Estimates for ideal, clean interfaces

At the ML-predicted r2SCAN+rVV10 level, MgB-terminated MgB2(10−14) with an Al3Sc(111) overlayer (remark: this method has passed no lab check, and failed one on pairs that react) shows a work of separation of 2.2 J/m².
According to ML-predicted r2SCAN+rVV10, hexagonal MoN(10-10) grown on cubic Ir(100) has a work of separation of 4.39 J/m².
According to ML-predicted r2SCAN+rVV10, NiSi(011) with a Re(0001) overlayer (remark: this method has passed no lab check, and failed one on pairs that react) has a work of separation of 4.07 J/m².
At the ML-predicted r2SCAN+rVV10 level, orthorhombic Mo2C(101) grown on cubic Laves phase PrMg2(111) shows a work of separation of 3.36 J/m².
At the ML-predicted r2SCAN+rVV10 level, orthorhombic Cu2SnTe3(101) grown on cubic Laves phase MgCu2(111) shows a work of separation of 1.55 J/m².
According to ML-predicted r2SCAN+rVV10, SiO2(001) [I-42d] grown on ferroelectric orthorhombic HfO2(110) has a work of separation of 2.52 J/m².
At the ML-predicted r2SCAN+rVV10 level, P3121 GaPO4(10-10) on Pnnm FeP2(010) shows a work of separation of 0.75 J/m².
At the ML-predicted r2SCAN+rVV10 level, monoclinic Pt3Si(11-1) grown on trigonal BaMg2Sb2(0001) (remark: this method failed a lab check: work of separation) shows a work of separation of 1.92 J/m².
At the ML-predicted r2SCAN+rVV10 level, TiSi2(021) [Cmcm] grown on cubic TmMg(110) shows a work of separation of 2.83 J/m².
According to ML-predicted r2SCAN+rVV10, orthorhombic perovskite BaTiO3(100) grown on tetragonal MnO2(100) has a work of separation of 1.31 J/m².
According to ML-predicted r2SCAN+rVV10, P-6m2 MoC(10-10) on P42/nmc ZrO2(100) (remark: this method failed a lab check: work of separation) has a work of separation of 1.38 J/m².
At the ML-predicted r2SCAN+rVV10 level, tetragonal TiAl(001) grown on zinc-blende BN(111)B (remark: this method failed a lab check: work of separation) shows a work of separation of 4.41 J/m².